- CaCuAs (#194): ML-r2SCAN bulk modulus 71 GPa